Estimates, from a fitted model

Columns: ML-estimated second-order elastic constant C33 [GPa]; ML-estimated highest zone-center phonon frequency [cm⁻¹]; ML-estimated mean atomic volume [Å³]
Mg0.029Hf0.0203Ti0.0087Al0.942N: 338 809 10.64
GaV0.7P0.3O4: 133 1137 12.69
ordered K0.5Na0.5CP: 50 1590 24.0
BaCoClF3: 68 474 17.16
CaPbO3: 187 591 13.69
F2: 11.0 1108 15.15
NiF1.23Cl0.77: 68 495 14.55
Mg0.029Sc0.0058Zr0.0232In0.942N: 222 629 15.29
Ba2(BO3)Cl (P-3m1): 68 1388 19.38
NiPb: 168 213 18.41
LuSiNi2B2: 300 745 11.57
TiB1.77Se0.2: 403 861 9.43
La2Er6In3As3S24: 94 398 22.5
InCO3: 112 1491 11.81
Lu2C0.3Si0.7: 141 424 22.3
MoMn4SiB2: 294 592 10.59
Au3Ge: 145 161 17.03
HoS4V: 114 469 21.7
Hf0.044Mg0.011Al0.912Zn0.033N: 344 830 10.78
GeC: 405 772 11.92
CuAl3: 182 348 15.41
FeSiNi4B2: 300 595 9.55
TlSb0.2Nb0.8O3: 96 872 15.69
CeW3: 307 263 18.72